Q: What does ML-DFT (r2SCAN) give for Hf2ScAu3Cd2 (P3m1)?
A: The reflectance at the dip is 42.8 %.

Q: What does ML-DFT (r2SCAN) give for cubic Mo1 Rh18 V2 (Fm-3m)?
A: The reflectance at the dip is 74.0 %.

Q: What does ML-DFT (r2SCAN) give for trigonal Al2 Au2 Ir1 La1 (P-3m1)?
A: The reflectance at the dip is 44.7 %.

Task: estimate the ML-DFT (r2SCAN) result for tetragonal Al3 La1 Mg2 (P4/mmm).
Answer: reflectance at the dip 64.4 %

Task: estimate the ML-DFT (r2SCAN) result for hexagonal Pd1 Sb1 V1 (P6_3/mmc).
Answer: reflectance at the dip 43.9 %

Q: What does ML-DFT (r2SCAN) give for rhombohedral Ga1 Mg2 Rh1 Zn2 (R-3m)?
A: The reflectance at the dip is 53.7 %.

Task: estimate the ML-DFT (r2SCAN) result for monoclinic Co1 Ir2 Ni4 (C2/m).
Answer: reflectance at the dip 64.2 %

Q: What does ML-DFT (r2SCAN) give for tetragonal Ag3 Zr4 (I4/mmm)?
A: The reflectance at the dip is 55.8 %.

Q: What does ML-r2SCAN+rVV10 give for tetragonal Ba8 Bi2 Mo3 Pt5 (P4mm)?
A: The reflectance at the dip is 37.7 %.

Task: estimate the ML-DFT (r2SCAN) result for tetragonal Ir3 P1 Y1 (I4mm).
Answer: reflectance at the dip 50.2 %

Task: estimate the ML-DFT (r2SCAN) result for orthorhombic Ag1 N1 Sc3 (Imma).
Answer: reflectance at the dip 36.6 %

Task: estimate the ML-DFT (r2SCAN) result for cubic Cu1 Ni2 Y1 (Fm-3m).
Answer: reflectance at the dip 48.1 %

Task: estimate the ML-DFT (r2SCAN) result for orthorhombic Ag4 Au1 Sr1 (Cmmm).
Answer: reflectance at the dip 60.3 %

Q: What does ML-DFT (r2SCAN) give for tetragonal Al1 Nb1 Pt1 Rh1 (I-4m2)?
A: The reflectance at the dip is 48.9 %.

Task: estimate the ML-DFT (r2SCAN) result for triclinic Ag2 Ga12 Pd3 Sr7 Zn3 (P1).
Answer: reflectance at the dip 53.1 %

Task: estimate the ML-DFT (r2SCAN) result for MnSn2Ge8C3N5 (P4mm).
Answer: reflectance at the dip 28.9 %

Task: estimate the ML-DFT (r2SCAN) result for monoclinic Zn5 Zr1 (C2/m).
Answer: reflectance at the dip 51.0 %

Q: What does ML-DFT (r2SCAN) give for In2Sn (R-3m)?
A: The reflectance at the dip is 79.1 %.

Q: What does ML-DFT (r2SCAN) give for Pt7SbP2 (I4/mmm)?
A: The reflectance at the dip is 48.8 %.

Task: estimate the ML-DFT (r2SCAN) result for cubic Au2 Na1 (Fd-3m).
Answer: reflectance at the dip 44.8 %

Q: What does ML-r2SCAN+rVV10 give for orthorhombic As3 La4 (Pbcn)?
A: The reflectance at the dip is 28.0 %.

Q: What does ML-DFT (r2SCAN) give for tetragonal Bi1 Fe2 Sc2 (P4/mbm)?
A: The reflectance at the dip is 48.6 %.

Task: estimate the ML-DFT (r2SCAN) result for tetragonal Ga2 Pd9 Y1 (P4/mmm).
Answer: reflectance at the dip 54.1 %

Task: estimate the ML-DFT (r2SCAN) result for cubic Co1 Mg1 Sb1 (F-43m).
Answer: reflectance at the dip 29.4 %

Q: What does ML-DFT (r2SCAN) give for Sc2GaPd4Zn (R-3m)?
A: The reflectance at the dip is 30.9 %.

Q: What does ML-DFT (r2SCAN) give for Au2Ru2Al (Cmc21)?
A: The reflectance at the dip is 58.4 %.

Q: What does ML-DFT (r2SCAN) give for Y5Ni4Pd (P4/mmm)?
A: The reflectance at the dip is 36.6 %.

Q: What does ML-DFT (r2SCAN) give for tetragonal Al1 O9 Ta2 (P4/mmm)?
A: The reflectance at the dip is 4.7 %.

Task: estimate the ML-DFT (r2SCAN) result for rhombohedral Al15 Ba4 Ir3 Sc3 Si10 (R-3m).
Answer: reflectance at the dip 44.7 %

Q: What does ML-DFT (r2SCAN) give for tetragonal Au1 In2 La3 (P4/mmm)?
A: The reflectance at the dip is 56.5 %.

Q: What does ML-DFT (r2SCAN) give for rhombohedral Au2 La6 N1 P1 (R3)?
A: The reflectance at the dip is 32.8 %.

Q: What does ML-DFT (r2SCAN) give for ZrAl23V4P4Rh6 (R-3m)?
A: The reflectance at the dip is 44.8 %.